compound; symmetry; system; theory; remark; result
InAl3As4; P-43m, No. 215; substitutional Cu on the Al site (Cu_Al); an ML model of the study of a defect (r2SCAN, against HSE06's band edges, with one trapped carrier's self-interaction removed); further charges may be stable; defect's formation energy in mid-gap, under the growth that favours it 0.9 eV
melt-quenched amorphous Ti0.55Ta0.25Bi0.2O2.025; -; -; ML-r2SCAN with HSE06's shift; "a learned potential made the glass; this method failed a lab check"; estimated Tauc gap 3.9 eV